Machine-learning estimates, not calculations

- film of Pd₇Se₂(001) (P2₁/c) on Li(110) (Im-3m): ML-predicted r²SCAN+rVV10 work per unit area to separate the interface into two free surfaces 2.73 J m-2
- film of CdBr₂(0001) (P6₃mc) on Mg₂NF(100) (I4₁/amd): ML-predicted r²SCAN+rVV10 work per unit area to separate the interface into two free surfaces 0.35 J m-2
- film of Nb(110) (Im-3m) on SiO₂(001) (I-42d): ML-predicted r²SCAN+rVV10 (remark: this method failed a lab check: work of separation) work per unit area to separate the interface into two free surfaces 2.73 J m-2
- film of CdP₂(100) (Pna2₁) on TaON(100) (P2₁/c): ML-predicted r²SCAN+rVV10 work per unit area to separate the interface into two free surfaces 0.98 J m-2
- film of Pd₄S(001) (P-42₁c) on AlB₂(0001) (P6/mmm): ML-predicted r²SCAN+rVV10 work per unit area to separate the interface into two free surfaces 4.88 J m-2
- film of YB₄(100) (P4/mbm) on NbAu₂(10-10) (P6/mmm): ML-predicted r²SCAN+rVV10 work per unit area to separate the interface into two free surfaces 3.36 J m-2
- film of HoRh(111) (Pm-3m) on AuSn(10-11) (P6₃/mmc): ML-predicted r²SCAN+rVV10 work per unit area to separate the interface into two free surfaces 2.85 J m-2
- film of Ta₄N₅(001) (I4/m) on NbN(10-12) (P-6m2): ML-predicted r²SCAN+rVV10 work per unit area to separate the interface into two free surfaces 4.03 J m-2